Estimated by a model fitted to DFT

ML-predicted r²SCAN predicts that migration of the Cr_Co–Va_Co pair in cobalt disilicide (Fm-3m, No. 225) (fluorite-type) has a migration barrier of 2.57 eV.
ML-r²SCAN gives Sn_i migration in calcium fluoride (Fm-3m, No. 225) (fluorite-type, +4 charge state) a migration barrier of 2.68 eV.
estimated HSE06 gives Ta_i migration in cuprous oxide (Pn-3m, No. 224) (cuprite, +2 charge state) a migration barrier of 0.84 eV.
estimated r²SCAN predicts that C_i migration in alumina (C2/m, No. 12) (θ-phase, +2 charge state) has a migration barrier of 1.12 eV.
ML-estimated r²SCAN gives migration of the Cu_C–Va_C pair in silicon carbide (P6_3mc, No. 186) (4H, +1 charge state) a migration barrier of 4.14 eV.
surrogate r²SCAN gives migration of the Cl_N–Va_N pair in boron nitride (P6_3/mmc, No. 194) (hexagonal, -1 charge state) a migration barrier of 4.31 eV.
estimated r²SCAN gives Cr_i migration in YAG (Ia-3d, No. 230) (garnet, neutral) a migration barrier of 0.73 eV.
ML-estimated r²SCAN gives migration of the Fe_Mg–Va_Mg pair in magnesium oxide (-1 charge state) a migration barrier of 2.19 eV.
surrogate r²SCAN gives B_i migration in germanium dioxide (P3_121, No. 152) (α-quartz, +3 charge state) a migration barrier of 0.84 eV.
surrogate HSE06 gives Nb migration by the interstitial mechanism in InGaAs2 (P-4m2) (ordered zinc-blende, charge 0) a migration barrier of 0.94 eV.
ML-estimated HSE06 gives Cr_i migration in hafnium oxide (P2_1/c, No. 14) (monoclinic, +1 charge state) a migration barrier of 2.81 eV.
ML-predicted r²SCAN predicts that Sn_i migration in disilicon dinitride oxide (Cmc2_1, No. 36) (orthorhombic, neutral) has a migration barrier of 0.93 eV.
surrogate r²SCAN gives I_i migration in zirconia (P4_2/nmc, No. 137) (tetragonal, -1 charge state) a migration barrier of 1.1 eV.
ML-r²SCAN predicts that Co_i migration in titanium dioxide (P4_2/mnm, No. 136) (rutile, +2 charge state) has a migration barrier of 0.75 eV.
estimated r²SCAN predicts that Co migration by the interstitial mechanism in Sc2O3 (Ia-3) (bixbyite, charge +1) has a migration barrier of 1.34 eV.
surrogate r²SCAN predicts that Cr_i migration in zinc selenide (+3 charge state) has a migration barrier of 1.18 eV.
ML-predicted HSE06 predicts that Fe migration by the interstitial mechanism in HfZrO4 (Pc) (ordered ferroelectric, charge +3) has a migration barrier of 2.58 eV.
ML-estimated r²SCAN predicts that Mn migration by the interstitial mechanism in ZnTe (F-43m) (zinc-blende, charge +2) has a migration barrier of 0.59 eV.
ML-r²SCAN gives Ti_i migration in beryllium oxide (P6_3mc, No. 186) (wurtzite, +4 charge state) a migration barrier of 2.42 eV.
ML-estimated HSE06 predicts that Fe_i migration in gallium oxide (C2/m, No. 12) (β-phase, +1 charge state) has a migration barrier of 0.13 eV.
surrogate HSE06 predicts that Nb_i migration in hafnium silicate (I4_1/amd, No. 141) (zircon-type, +5 charge state) has a migration barrier of 1.26 eV.
ML-estimated r²SCAN gives Pd migration by the interstitial mechanism in In2O3 (Ia-3) (bixbyite, charge 0) a migration barrier of 0.73 eV.
ML-r²SCAN predicts that migration of the Cd_In–Va_In pair in indium phosphide (-4 charge state) has a migration barrier of 1.79 eV.
ML-predicted r²SCAN gives diffusion of Y-site Mn via Y vacancies in yttrium oxide (Ia3̄, #206) (bixbyite, net charge -4) a migration barrier of 2.2 eV.